crystal & space group & functional & real part of the refractive index \\
\hline
monoclinic Hf$_{9}$CS$_{21}$O$_{9}$ & No. 15 & ML-HSE06 & 2.27 \\